Approximate values: calculated results with some random noise added.

Within the approximate HSE06 approximation, the metastable ε(+/0) − E_v for the Li–vacancy complex (Li_Zn–V_O) in zinc monoxide takes the value about 2.3 eV.
Density functional theory with approximate HSE06 + spin-orbit coupling puts the conduction band discontinuity ΔE_c (positive if higher in the second layer) for the interface of Hg0.625Cd0.375S0.9375Se0.0625 with HgxCd1−xS (x = 0.5) grown on InP(001) at about 0.37 eV.
For the Sn–O complex (Sn_Si–O_i) in quartz (silicon(IV) oxide) (P3221, #154) (remark: the host may rearrange around Sn_Si–O_i(-1)), approximate HSE06 gives the binding energy of the complex (positive means attraction) for Fermi level in the middle of the gap as 0.5 eV.
Within the approximate r2SCAN+rVV10 with HSE06 band edges approximation, the valence band discontinuity ΔE_v (positive if higher in the bottom layer) for WSe2 on MoSSe (remark: this method failed a lab check: barrier for holes) takes the value about -0.92 eV.
Evaluating the ε(0/-) − E_v for Sn on Hf's site next to a vacancy of Hf in monoclinic HfO2 (P21/c) (remark: the host may rearrange around Sn_Hf–v_Hf(0); the host may rearrange around Sn_Hf–v_Hf(-1); Sn_Hf–v_Hf can rearrange into a lower defect) with approximate PBE0 gives about 1.22 eV.
Note on Sn migration by the vacancy mechanism in BAs (F-43m, zinc-blende, on B's site, paired with a vacancy of B, charge -2) (remark: The r2SCAN search in 216 sites also met a path whose top is at only about 3.6 eV): E_m (3D) with approximate r²SCAN is 4.5 eV.
Using approximate r²SCAN, we find that the E_m (3D) for O_i diffusion in diamond-cubic carbon (neutral charge state) is 3.41 eV.
Our approximate HSE06 estimate of the dopant energy at the interface relative to that in bulk Si0.5Ge0.5 for Te_Ge or Te_Si at the Si0.5Ge0.5/Si(001) interface (2D concentration of 1.69×10¹⁴ atoms per cm²) (remark: the alloy is an ordered stand-in) is 0.0 eV.
The approximate HSE06 data give the binding energy of the complex (positive means attraction) for Mg_Ga′ + H_i′ → (Mg_Ga–H_i)′′ for the Mg–H complex (Mg_Ga–H_i) in gallium monoarsenide as -0.1 eV.
Based on approximate r2SCAN+rVV10 with HSE06 band edges, the conduction band discontinuity ΔE_c (positive if higher in the top layer) for Mo0.25W0.75S2 on ZrSeS is estimated at 0.93 eV.
The value we adopt for the approximate HSE06 metastable ε(3+/2+) − E_v of the C–C complex (C_Al–C_O) in α-aluminum(III) oxide (remark: a level of C_Al–C_O may be missing) is 3.02 eV.
For a vertical ZrS3/SnS heterostructure of monolayers, the conduction band discontinuity ΔE_c (positive if higher in the top layer) expected from approximate r2SCAN+rVV10 with HSE06 band edges is -1.07 eV.
Turning to the Ge–Zn complex (Ge_Ga–Zn_Ga) in monoclinic gallium sesquioxide, the approximate r²SCAN binding energy of the complex (positive means attraction) for Ge_Ga^• + Zn_Ga^• → (Ge_Ga–Zn_Ga)^•• amounts to about -0.05 eV.
The minimum computed energy of the pair at 2.52 Å relative to the pair at its shortest separation (total charge +2) obtained with approximate r²SCAN for the S–Sn complex (S_C–Sn_C) in carbon (Fd-3m, #227) is -1.28 eV.
Based on approximate r²SCAN, the upper-bound estimate of the (0 1 0) in-plane migration energy barrier for S migration by the interstitial mechanism in HfZrO4 (Pc, ordered ferroelectric, charge +2) is estimated at 1.14 eV.
